| formula | symmetry | case | method | remark | result |
|---|---|---|---|---|---|
| tetragonal BaGeLi2S3Se | P4/nmm, No. 129 | - | ML-HSE06, on the structure from r²SCAN | - | HSE06 electronic dielectric constant 4.54 |
| orthorhombic BCHf2Mg8W2 | Pmmn, No. 59 | - | ML-r2SCAN meta-GGA | - | free-carrier plasma frequency 3.15 eV |
| P4/mmm CuAu(101) on Pmmn Ag3Sn(001) | - | - | ML-r²SCAN+rVV10 | this method failed a lab check | ideal work of separation (W_sep) 2.09 J/m2 |
| Si3Ge (112) [diamond structure (110)]/RuAl2 (001) | - | - | ML-r²SCAN+rVV10 | this method failed a lab check | ideal work of separation (W_sep) 2.70 J/m2 |
| orthorhombic AsCsNa2 | Pmmn, No. 59 | - | ML-r²SCAN+D4 | - | isotope-pure κ_ph at room temperature, averaged over directions (BTE, r2SCAN) 0.89 W/m-K |
| ZnIn3AsS4 | R3m | - | ML-r²SCAN+rVV10 | - | ε(0) 10.0 |
| BaTeSe3 | Pnma | (013) surface, from the bulk band edges | ML-r²SCAN+rVV10 | - | VBM depth below vacuum 4.98 eV |
| orthorhombic CdO12Pb4Ti2W | Pmm2, No. 25 | - | ML-r2SCAN meta-GGA | - | formation energy -2.15 eV per atom |
| a-SiAlTaOxNy (Si:Al:Ta = 51:33:16, O:N = 85:15) | - | - | ML-r2SCAN meta-GGA | a learned potential made the glass | estimated band gap E_g including band-tail states 3.05 eV |
| a-Ga0.21Sb0.18Te0.61 | - | - | ML-r²SCAN+rVV10 | a learned potential made the glass | formation energy -0.15 eV per atom |
| tetragonal AuMoNi6 | P4/mmm, No. 123 | - | ML-r2SCAN meta-GGA | - | estimated band gap 0.00 eV |
| amorphous Al0.5B0.5O0.6N0.6/Si3Ge stack | - | - | ML-r²SCAN with hybrid band edges | a learned potential made the glass; this method failed a lab check | CBO (Al0.5B0.5O0.6N0.6 − Si3Ge) 2.29 eV |
| monoclinic Na2Re3S6 | C2/c, No. 15 | - | ML-HSEsol | - | estimated band gap 2.20 eV |
| orthorhombic AgCsSe | Pmma, No. 51 | - | ML-r2SCAN meta-GGA | - | modulus of elasticity in shear 5.7 GPa |
| lithium hydroxide (001)/Ba2TiSi2O8 (110) | - | - | ML-r²SCAN+rVV10 | this method failed a lab check | ideal work of separation (W_sep) 0.64 J/m2 |
| amorphous silicon lithium titanium oxide (Li/(Si+Li+Ti) = 0.05, Ti/(Si+Li+Ti) = 0.03) | - | - | ML-r²SCAN+rVV10 | a learned potential made the glass | mass density ρ_m 2.25 g/cm^3 |